{"compound": "orthorhombic Ce3B2O6Br3", "space_group": "Immm", "method": "ML-r2SCAN+U", "widest phonon gap [cm-1]": 253}
{"compound": "β′-Mo3Eu2O12", "method": "ML-r²SCAN", "widest phonon gap [cm-1]": 274}
{"compound": "monoclinic CoNiCa2Si4O12", "space_group": "C2", "method": "ML-r2SCAN+U", "widest phonon gap [cm-1]": 128}
{"compound": "cubic Li3Bi intermetallic", "space_group": "Fm-3m", "method": "ML-r2SCAN+rVV10", "widest phonon gap [cm-1]": 48}
{"compound": "trigonal manganese tin silicide Mn2SnSi2", "space_group": "P-3m1", "method": "ML-r²SCAN", "widest phonon gap [cm-1]": 22}
{"compound": "monoclinic NiB2S4O16", "space_group": "C2/c", "method": "ML-r2SCAN+U", "widest phonon gap [cm-1]": 112}
{"compound": "monoclinic bismuth magnesium fluoride BiMgF5", "space_group": "P2_1/c", "method": "ML-r²SCAN", "widest phonon gap [cm-1]": 3}
{"compound": "Y2Sc2Te3S3", "space_group": "P21", "method": "ML-r²SCAN", "widest phonon gap [cm-1]": 6}
{"compound": "orthorhombic ScRuZn intermetallic", "space_group": "Imma", "method": "ML-r²SCAN", "widest phonon gap [cm-1]": 0}
{"compound": "K3SrAg7S6", "space_group": "C2/m", "method": "ML-r²SCAN", "widest phonon gap [cm-1]": 21}
{"compound": "monoclinic U4In8NiAu3 intermetallic", "space_group": "P2", "method": "ML-r²SCAN", "widest phonon gap [cm-1]": 2}
{"compound": "tetragonal copper aluminum telluride CuAl5Te8", "space_group": "P-42m", "method": "ML-r2SCAN+rVV10", "widest phonon gap [cm-1]": 78}